Zn2Co(001) surface (space group P4/nmm, tetragonal) by ML-r2SCAN -> tensile surface stress averaged over directions 1.2 N/m
ordered Cd0.5Zn0.5Te(110) surface (space group I-42d, tetragonal) by ML-r2SCAN+rVV10 -> tensile surface stress averaged over directions 0.3 N/m
Ru2AlGe (space group Fm-3m), (100) surface by ML-r2SCAN -> tensile surface stress averaged over directions 1.4 N/m
V2Se3(01-15) surface (space group R-3m, rhombohedral) by ML-r2SCAN+rVV10 -> tensile surface stress averaged over directions 0.7 N/m
Ba4ZrO6(11-20) surface (space group R-3c, rhombohedral) by ML-r2SCAN -> tensile surface stress averaged over directions 0.5 N/m
NbFeMo (space group Pnma), (001) surface by ML-r2SCAN -> tensile surface stress averaged over directions 2.4 N/m
K2SrF4(110) surface (space group I-42d, tetragonal) by ML-r2SCAN -> tensile surface stress averaged over directions 0.2 N/m
Sc2Pt4SnAl(10-11) surface (space group P-3m1, trigonal) by ML-r2SCAN -> tensile surface stress averaged over directions 0.9 N/m
Ta4CoP (space group P4/mcc), (102) surface by ML-r2SCAN -> tensile surface stress averaged over directions 2.8 N/m
Sn8H24Cl4N2Pb(310) surface (space group Cmc21, orthorhombic) by ML-r2SCAN+rVV10 -> tensile surface stress averaged over directions 0.0 N/m
CoIr5(001) surface (space group P2/m, monoclinic) by ML-r2SCAN -> tensile surface stress averaged over directions 3.2 N/m
Sr4AlTaS8(111) surface (space group Cmmm, orthorhombic) by ML-r2SCAN -> tensile surface stress averaged over directions 0.3 N/m